Task: estimate the ML-PBEsol + spin-orbit coupling result for FeIr3 (space group Fm-3).
Answer: bulk resistivity at room temperature 27.5 micro-ohm cm